To the reader: each result here is what a machine-learned model estimates the named functional would give, not a calculation or measurement. Some random noise has been added.

The ML-estimated HSE06 value of the binding energy (energy released when two neutral defects form a neutral pair) for Fe occupying one Si site as a nearest neighbour of an interstitial Ti atom in silicon is 2.54 eV.
The value we adopt for the ML-estimated HSE06 pair binding strength (energy by which the neutral pair lies below its separate neutral constituents) of a complex of F at a site normally held by Si and substitutional Ni on the Si site at nearest-neighbour separation in Si is 1.89 eV.
If you need the pair binding energy (neutral charge states, negative if unbound) for a single C atom replacing Si in the first coordination shell of an extra W atom between lattice sites in SiGe (F-43m), ML-estimated HSE06 gives 0.61 eV.
In this work, the neutral-pair binding energy (positive when the pair is more stable than its separate neutral parts) for a defect pair in SiGe, ordered as zinc blende (the real alloy is random) with Au at a site normally held by Si next to one Zr atom in place of a host Si atom at the ML-estimated HSE06 level is 1.1 eV.
Based on ML-estimated HSE06, the complex binding energy (sum of the two neutral formation energies minus that of the neutral pair) for the nearest-neighbour configuration of a single C atom replacing Ge and a single La atom replacing Si in SiGe (F-43m) is estimated at 1.87 eV.
When the nearest-neighbour configuration of a single N interstitial and substitutional Sc in Si (remark: all defects neutral) is treated with ML-estimated HSE06, the pair binding energy is 2.3 eV.
Entry for an interstitial Ag atom directly beside As at a site normally held by Si in Si (Fd-3m): ML-estimated HSE06 binding energy (drop in energy from two distant neutral defects to one neutral pair) = -0.1 eV.
